Machine-learning estimates, not calculations

When MnPt (110) grown on LaRu₂ (110) is calculated with ML-predicted r2SCAN+rVV10, the work of separation is 3.64 J/m2. We ran ML-predicted r2SCAN+rVV10 on P6/mmm MgB2(10-10) on Pnma NiGe(101) and found that its work of separation is 3.32 J/m2. When P4/mmm CoPt(101) on P4/nmm BaHI(001) is calculated with ML-predicted r2SCAN+rVV10 (remark: this method failed a lab check: work of separation), the work of separation is 0.77 J/m2. When CuS₂ (110) grown on Co₂MnSi (110) is calculated with ML-predicted r2SCAN+rVV10, the work of separation is 2.48 J/m2.